# Machine-learning estimates for possibly hypothetical materials

Calculations on Cs2LiIrF6 [P-3m1, No. 164] with ML-r2SCAN+rVV10 yield an electron effective mass m_e* along the c direction of 11 m₀.

With ML-DFT-r2SCAN, we obtain for Re3FeIr2 [P-6m2, No. 187] a reflectance (λ = 650 nm) of 60 %.

Calculations on Si_Ga in Ga7InO12 [P-1, No. 2] with ML-r2SCAN with HSE06 band edges (remark: further charges may be stable) yield a donor level (0/+) below E_c of 0.0 eV.

Calculations on La3PtSi3 [C2/m, No. 12] with ML-DFT-r2SCAN yield a total magnetic moment per atom of 0.00 μB/atom.

With ML-DFT-r2SCAN, we obtain for Mn3Ga9Fe8 [P2, No. 3] a compressional wave velocity of 5.0 km s⁻¹.

Calculations on SrZnCo4 [F-43m, No. 216] with ML-DFT-r2SCAN yield a reflectance (λ = 650 nm) of 64 %.

With ML-r2SCAN+U, we obtain for Ba5Fe5Bi2Ir2O25 [R-3m, No. 166] a density of states at the Fermi level of 0.14 per eV per atom.

Calculations on TaPt3 [Pmmn, No. 59] with ML-DFT-r2SCAN yield a reflectance (λ = 550 nm) of 52 %.

Calculations on Ba2MgNi2In3 [Cm, No. 8] with ML-DFT-r2SCAN yield an energy of the lowest-lying plasmon of 10 eV.

With ML-DFT-r2SCAN, we obtain for Zn4BAs3Pd6Rh2 [R3m, No. 160] a bulk modulus of 147 GPa.

Calculations on B2LuRuO6 [P2_1/c, No. 14] with ML-r2SCAN and HSE06 yield a wavenumber of the most intense infrared band of 1306 1/cm.

With ML-DFT-r2SCAN, we obtain for Sr2Ni3PtSn4 [P-3, No. 147] an elastic constant C33 of 111 GPa.

With ML-r2SCAN+rVV10 shifted to the HSE06 gap, we obtain for Ac2MgHfSe6 [P2_1/c, No. 14] a n (E ∥ c, λ = 589 nm) of 3.0.

With ML-DFT-r2SCAN, we obtain for Ga4Fe6Ni3Ir3 [P-3m1, No. 164] a saturation magnetic polarisation J_s of 1.14 T.

With ML-DFT-r2SCAN, we obtain for MgTiO3 [Pmma] an estimated minimum vertical gap between the valence and conduction bands of 3.0 eV.

Calculations on Pd4Au2Ga [P1, No. 1] with ML-DFT-r2SCAN yield a volume-normalized absorption cross section of a small nanosphere in water (700–1350 nm) of 4.5 μm²/μm³.